compound & space group & case & theory & solution energy referenced to the solute's elemental chemical potential [eV] \\
\hline
bcc Nb & - & dilute Se solute & ML-DFT-r2SCAN & -0.81 \\
Mn & I-43m & dilute Cu solute & ML-DFT-r2SCAN & -0.11 \\